Estimated by a model fitted to DFT

At the surrogate r2SCAN level, mobile interstitial Ru [+2] in zinc-blende CdTe shows a rate-limiting migration barrier of 0.93 eV.
According to surrogate HSE06, the interstitial K atom carrying total charge +1 in rutile SnO2 has a migration barrier of 0.36 eV.
According to ML-estimated HSE06, a complex of aluminum replacing a gallium atom and barium on the indium site in InGaZnO4 (P2/m) (an ordered alloy) has a binding energy (positive if they attract) (Fermi level at the conduction band's bottom) of 0.06 eV.
At the ML-estimated HSE06 level, a complex of an extra, interstitial Cr atom and an O interstitial in ZB GaAs (remark: shallow levels aren't counted) shows a +2/+1 level below the conduction band minimum of 1.15 eV.
According to ML-estimated HSE06, a single W atom replacing B and Li at an interstitial site on neighbouring sites in c-BN (remark: shallow levels aren't counted) has a transition level above valence band (+3/+2) of 1.77 eV.
According to ML-predicted HSE06, the Mn_Ga-Te_N pair in wurtzite GaN (P63mc) has a neutral-state association energy of 2.62 eV.
At the ML-HSE06 level, a nearest-neighbor pair of an extra, interstitial H atom and a F_i interstitial in B1 MgO shows a E_B (neutral) of 5.65 eV.
According to ML-predicted HSE06, a complex of a Ta_Mo substitution and a potassium atom at an interstitial site in molybdenite (MoS2) (P63/mmc) has a binding energy of the 0 complex of 0.39 eV.
At the ML-estimated HSE06 level, a complex of substitutional F on the O sublattice and a F_i interstitial in wurtzite ZnO (P63mc) shows a binding energy with the Fermi level at the conduction band's bottom of 1.1 eV.
According to ML-estimated HSE06, the Al-on-Hf substitution next to one Li atom in an interstitial position in HfZrO4 (Pc) (an ordered alloy) has a binding energy (positive if they attract) (Al_Hf(-1) + Li_i(0) → Al_Hf–Li_i(-1)) of 0.67 eV.
According to ML-predicted HSE06, a complex of F at an O site and a Mg_Ge substitution in quartz-type GeO2 has an energy gain upon F_O(+1) + Mg_Ge(+1) → F_O–Mg_Ge(+2) of 1.11 eV.
At the ML-predicted HSE06 level, F on O's site next to interstitial Cu in quartz (SiO2) (P3221) (remark: shallow levels aren't counted) shows a depth of the +3/+2 level below the CBM of 7.17 eV.
According to ML-HSE06, a vacant La site in the first coordination shell of Mn at an interstitial site in hexagonal La2O3 (P-3m1) has a binding energy of the complex formed via v_La(-1) + Mn_i(+4) → v_La–Mn_i(+3) of 3.33 eV.
According to ML-DFT-HSE06, a hafnium vacancy defect adjacent to interstitial vanadium in monoclinic HfO2 (remark: shallow levels aren't counted) has an ε(2+/3+) − E_v of 0.5 eV.
At the ML-predicted HSE06 level, the N_O substitutional defect directly beside Se substituting for O in bixbyite In2O3 (Ia-3) (remark: shallow levels aren't counted) shows a +3/+1 ionization level above the VBM of 1.16 eV.
According to ML-estimated HSE06, a vanadium interstitial next to bismuth at a substitutional site in silicon (Si) has an E_bind (energy cost of separating the pair) for neutral defects of 0.55 eV.